Surrogate-model predictions

Al(111)/NbGa3(112)
functional: estimated r2SCAN+rVV10
work of separation: 2.4 J m-2

Nb3Sn(110)/Nb3Au(110)
functional: estimated r2SCAN+rVV10
work of separation: 5.3 J m-2

CuSe2(010)/Y3Ge4(001)
functional: estimated r2SCAN+rVV10
work of separation: 2 J m-2

AlF3(10-14)/KTaO3(110)
functional: estimated r2SCAN+rVV10
work of separation: 1.5 J m-2

P4/nmm Ta2Se(001) on I-43m Li3NbO4(110)
functional: estimated r2SCAN+rVV10
remark: this method failed a lab check: work of separation
work of separation: 0.3 J m-2

TaNi2(112)/MgF2(110)
functional: estimated r2SCAN+rVV10
remark: this method failed a lab check: work of separation
work of separation: 0.9 J m-2

rock-salt NbN(100)/CdTe(100)
functional: estimated r2SCAN+rVV10
remark: this method failed a lab check: work of separation
work of separation: 0.6 J m-2

Fm-3m LaTe(100) on Pnna GeAsSe(001)
functional: estimated r2SCAN+rVV10
remark: this method failed a lab check: work of separation
work of separation: 1 J m-2

Cs(111)/Ga(100)
functional: estimated r2SCAN+rVV10
work of separation: 1 J m-2

Pm-3m SrTl(110) on P-6m2 NbN(10-11)
functional: estimated r2SCAN+rVV10
work of separation: 2.1 J m-2

Sr4P2O(110)/monoclinic HfO2(10-1)
functional: estimated r2SCAN+rVV10
work of separation: 1.1 J m-2

Ta(110)/LaPt2(110)
functional: estimated r2SCAN+rVV10
work of separation: 3.9 J m-2